Approximate values from a learned model for possibly hypothetical materials (not simulated directly).

compound & symmetry & functional & α (VB spin splitting) [eV Å] \\
\hline
Sr$_4$SiP$_4$ & P$\bar{1}$, #2 & ML-r2SCAN + SOC & 0.000 \\